A fitted model's guesses for materials that may not exist (not simulated directly).

[ML-r²SCAN] Mg3Pt2(103) surface in #139: surface formation energy = 1.23 J m-2
[ML-r²SCAN] Na2ZnBr4(010) surface in #62, from the bulk band edges: ionisation energy = 7.23 eV